# Neural-network predictions for materials that may not exist (not calculations)

We ran ML-r2SCAN with HSE06 band edges on a MgGa$_2$ contact to GaN(0001) (remark: this method failed a lab check) and found that its φ$_{Bn}$ is 1.2 eV. We ran ML-hybrid DFT (HSE06) on the (110) YBi$_{14}$Pd$_3$BrO$_{25}$ surface (P$\bar{4}$3m) (from the bulk band edges) and found that its ionization potential (IP) is 5.2 eV. When the tetragonal TiAl(110)/cubic FeSi(110) interface, coincidence cell 3 is calculated with ML-r2SCAN+rVV10 with HSE06 band edges (remark: this method failed a lab check), the φ$_{Bn}$ is 0.8 eV. When Mg at the Ga position in Ga$_3$AlN$_4$ (Cm) is calculated with ML-r2SCAN with HSE06 band edges (remark: further charges may be stable), the (0/-1) level relative to the valence band maximum is 0.5 eV.